Surrogate-model predictions

Formula  Method  Ideal work of separation (W_sep) [J m-2]
tetragonal Cu₂WS₄(001) deposited on cubic RbI(100)  estimated r2SCAN+rVV10  0.23